# ML estimates for real and hypothetical materials

rhombohedral KNO₃ (112̄0) with a cubic Pb (100) overlayer was studied in ML-r2SCAN+rVV10 with HSE06 band edges (remark: this method failed a lab check), where its electron Schottky barrier equals 0.85 eV.
Within ML-r2SCAN+rVV10 with HSE06 band edges, trigonal La₂O₂S (0001) with a cubic Mo₃Ga (111) overlayer, coincidence cell 2 (remark: this method failed a lab check) is found to have an electron Schottky barrier of 1.07 eV.